Learned estimates of DFT results for materials that may not exist (not simulated directly)

ML-DFT (r2SCAN) run on TlVNpS3 (Cmcm) finished: predicted band gap in the presence of spin-orbit coupling = 0.2 eV
ML-DFT (r2SCAN) run on AgRhSnS4 (Imma), temperature: 300 K finished: percentage contribution of tunneling to thermal conductivity = 4
ML-DFT (r2SCAN) run on Mn2Pt8P (P4/mmm) finished: negative of the ratio of the real to the imaginary part of the permittivity at 633 nm = 0.1
ML-DFT (r2SCAN) run on TiIn4W2Se2N8 (P-1), (111) facet, from the bulk band edges finished: electron affinity χ = 4.0 eV